{"formula": "BaNb10GeO19", "sg": "P63", "xc": "ML-r²SCAN", "bulk over shear modulus": 1.83}